These calculated values have been blurred a little, so none is exact.

Modelling Pt migration by the interstitial mechanism in Sc2O3 (Ia-3, bixbyite, charge +2) with approximate r²SCAN, one finds that the energy barrier for three-dimensional migration is 1.3 eV.
The binding energy for neutral defects (energy cost of separating the pair) for Ga-site Zn adjacent to As-site N (Zn_Ga–N_As) in zinc-blende GaAs (F-43m), according to approximate HSE, is about 0.0 eV.
Next is MoTeS on HgI2 (remark: this method failed a lab check: barrier for holes), where approximate r2SCAN+rVV10 with HSE06 band edges puts the VBO (HgI2 relative to MoTeS) at 0.1 eV.
Our approximate r²SCAN estimate of the impurity segregation energy (interface minus bulk Si0.25Ge0.75) for P substituting for Ge or Si at the interface of Ge grown on Si0.25Ge0.75(001) (0.79×10¹⁴ cm⁻²) (remark: the alloy is an ordered stand-in) is 0.03 eV.
In the case of Hf-site Ti adjacent to Hf-site Ga (Ti_Hf–Ga_Hf) in ordered Hf0.5Zr0.5O2 (Pc, alloy with ordered site occupancy), the binding energy for Fermi level in the middle of the gap (energy cost of separating the pair) from approximate HSE is 0.1 eV.
What does approximate r²SCAN give for the maximum saddle-point energy of jumps in which the solute moves of diffusion of the Mo_Ni-V_Ni complex in Ni (Fm-3m, fcc)? 1.1 eV.
For Al0.625Ga0.375As0.875P0.125/GaAs0.3125P0.4375Sb0.25 on GaAs(001), the CBO (GaAs0.3125P0.4375Sb0.25 relative to Al0.625Ga0.375As0.875P0.125) expected from approximate HSE06+SOC is -0.14 eV.
In the case of beryllium occupying Ge or Si lattice sites at the interface of Si0.75Ge0.25 on (110)-oriented silicon (1.19×10¹⁴ cm⁻²) (remark: the alloy is an ordered stand-in), the impurity segregation energy (interface minus bulk Si0.75Ge0.25) from approximate HSE is 0.05 eV.
The table lists the approximate r2SCAN+rVV10 with HSE06 band edges CBO (Ca3VN3 relative to Ga2Te5) for Ca3VN3(001)/Ga2Te5(101) as about -0.31 eV.
The approximate r²SCAN number for the lowest energy found relative to the nearest-neighbour configuration for defects 3.85 Å apart in charge state -2 of Al-site Mg adjacent to Al-site Ca (Mg_Al–Ca_Al) in sapphire (Al2O3) is -0.1 eV.
